According to ML-DFT-r2SCAN, the BaAlDy (041) surface (Cmcm, orthorhombic) has a work function φ of 2.52 eV.